Estimated by a model fitted to DFT

2H-MoS₂ (P6₃/mmc, #194), zinc-tungsten pair (Zn_Mo–W_Mo) by estimated DFT-HSE06 (remark: shallow levels aren't counted) → (−2/−1) charge transition level above the VBM 0.66 eV